Estimated by a model fitted to DFT

RuAl(111)/TlBiS2(10-11) interface by surrogate r²SCAN+rVV10 (remark: this method failed a lab check: work of separation) -> work of separation 2.27 J/m^2
Ga(111)/Al(100) interface by surrogate r²SCAN+rVV10 -> work of separation 1.66 J/m^2
TiAl3(101)/Bi2Ru2O7(111) interface by surrogate r²SCAN+rVV10 -> work of separation 4.11 J/m^2
Cu3TaSe4(100)/Pb2ZrTiO6(110) [perovskite (100)] interface by surrogate r²SCAN+rVV10 -> work of separation 0.9 J/m^2
PtTe2(0001)/CrO2(110) interface by surrogate r²SCAN+rVV10 -> work of separation 0.68 J/m^2
TaN(10-10) [P-6m2]/trigonal La2O3(0001) interface by surrogate r²SCAN+rVV10 (remark: this method failed a lab check: work of separation) -> work of separation 1.28 J/m^2
Pm-3m HfRu(111) on Pm-3m SrHg(110) by surrogate r²SCAN+rVV10 -> work of separation 2.41 J/m^2
I41/a HfGeO4(112) on I41/amd LuVO4(100) by surrogate r²SCAN+rVV10 -> work of separation 1.72 J/m^2